Neural-network predictions for real and hypothetical materials (not calculations).

ML-r²SCAN+rVV10 gives SrTe₂ [Pnma, No. 62] a density of 5.64 g/cm³.